Machine-learning estimates, not calculations

With estimated r2SCAN+rVV10, we obtain for TaTe2 (20-1)/Sb2Te (0001) a W_sep of 0.33 J/m2.

With estimated r2SCAN+rVV10, we obtain for Li (110)/InAs (110) (remark: this method failed a lab check: work of separation) a W_sep of 1.57 J/m2.

With estimated r2SCAN+rVV10, we obtain for NdCd (100)/GaP (100) (remark: this method failed a lab check: work of separation) a W_sep of 3.46 J/m2.

With estimated r2SCAN+rVV10, we obtain for MoC (11-20)/Al6Ge5 (10-11) (remark: this method failed a lab check: work of separation) a W_sep of 3.13 J/m2.